| Formula | Symmetry | System | Method | Remark | Result |
|---|---|---|---|---|---|
| β-Al1.25Ga0.75O3/β-Al0.5Ga1.5O3 on β-Ga2O3(001) | - | - | an ML model of a dielectric-dependent hybrid + spin-orbit coupling | this method failed a lab check | electron barrier from the first layer into the second -0.72 eV |
| β-Al2O3/β-Al1.5Ga0.5O3 on β-Al0.75Ga1.25O3(−201) | - | - | an ML model of a dielectric-dependent hybrid + spin-orbit coupling | this method failed a lab check | electron barrier from the first layer into the second -0.48 eV |
| Al1 Co1 Nb4 Ru3 Zn3 | P4/n | - | ML-r2SCAN | - | formation energy -0.31 eV per atom |
| Be1 Ca4 N6 Si2 | Fddd | Si_Be defect | ML-HSE06 | further charges may be stable | transition level above valence band (0/-1) 3.12 eV |
| F4 Rb1 | P21 | - | ML-r2SCAN and HSE06 | - | static dielectric constant 6.6 |
| Au1 Dy4 Ir2 Pd1 | I-4m2 | - | ML-r2SCAN | - | shear modulus 37.1 GPa |
| amorphous Ta77Si11Hf7W5 oxide | - | - | ML-r2SCAN with HSE06's shift | a learned potential made the glass; this method failed a lab check | predicted Tauc gap 4.59 eV |
| Be4P2S | P42/nmc | - | ML-r2SCAN+rVV10 | - | bulk modulus 97 GPa |